CaB2O4 (C2/c), at 300 K
functional: ML-r2SCAN
lattice thermal conductivity κ_pure of isotopically pure material: 7.1 W/(m·K)

Cd₁₆Li₆Te₁₅S₄ (I4/mmm, #139), at 300 K
functional: ML-r2SCAN
lattice thermal conductivity κ_pure of isotopically pure material: 1.10 W/(m·K)

CuNd₂RbS₄ (Cmcm, #63), at 300 K
functional: ML-r2SCAN
lattice thermal conductivity κ_pure of isotopically pure material: 2.33 W/(m·K)

Pb₂Bi₄Ta₃CsO₁₄ (P1, #1), at 300 K
functional: ML-r2SCAN
lattice thermal conductivity κ_pure of isotopically pure material: 1.17 W/(m·K)

MgHfN₂ (P4/mmm, #123), at 300 K
functional: ML-r2SCAN
lattice thermal conductivity κ_pure of isotopically pure material: 18.0 W/(m·K)

Mg₄Sr₃Ba₂Sb₆ (P4̄, #81)
functional: ML-r2SCAN
direction-averaged phonon thermal conductivity of the isotopically pure crystal at room temperature from the Boltzmann transport equation with r2SCAN: 1.66 W/(m·K)

cadmium dibromide (R3̄m, #166), at 300 K
functional: ML-r²SCAN+rVV10
lattice thermal conductivity κ_pure of isotopically pure material: 1.86 W/(m·K)

Ti₂SrMgO₆ (R3, #146)
functional: ML-r2SCAN
direction-averaged phonon thermal conductivity of the isotopically pure crystal at room temperature from the Boltzmann transport equation with r2SCAN: 5.0 W/(m·K)